Y5Co13Si17 (space group Pm-3m); ML-r2SCAN; predicted band gap: 0.00 eV
Nb3PI3Cl4 (space group P3m1); ML-r2SCAN; electronic permittivity by r2SCAN: 6.80